- monoclinic SnBaSr (010) (space group P2/c, no. 13): ML-r2SCAN+rVV10 ionization energy 2.33 eV
- tetragonal AcTlF₄ (110) (space group I4₁/amd, no. 141): ML-r²SCAN ionization energy 6.56 eV